{"formula": "aluminum hafnium oxynitride glass (Hf/(Al+Hf) = 0.46, N/(N+O) = 0.09)", "xc": "ML-r2SCAN+rVV10", "remark": "a learned potential made the glass", "mass density (ρ) [g/cc]": 6.66}